compound & space group & theory & colour parameter L* \\
\hline
Sr₂Pt₃CuSn₄ & No. 115 & ML-DFT-r2SCAN & 81.9 \\
Sr₂Ir₃PtSn₄ & No. 115 & ML-r2SCAN+rVV10 & 78.3 \\